formula; theory; unrelaxed work of separation W_sep [J m⁻²]
Al(111)/ML MoSSe (S side down) junction; ML-r2SCAN+rVV10; 0.5
monolayer PdSe2 on Rh(110); ML-r2SCAN+rVV10; 3.0
Au(100)/ML MoSSe (S side down) junction; ML-r2SCAN+rVV10; 0.8
NiTe2/ML MoSe2 junction; ML-r2SCAN+rVV10; 0.3